## Sc2Co2O3Se2 in Imm2
ML-r²SCAN results
bulk modulus: 103 GPa